Estimated by a model fitted to DFT

Within ML-HSE, the Si–vacancy complex (SiSn–VSn) in α-OSn is found to have an Eb (positive if bound) for Fermi level in the middle of the gap of 0.19 eV.

Within surrogate HSE, the Ta–Ti complex (TaGa–TiGa) in wurtzite GaN (P6_3mc) (remark: shallow levels aren't counted) is found to have a triple donor level (3+/2+) above Ev of 1.84 eV.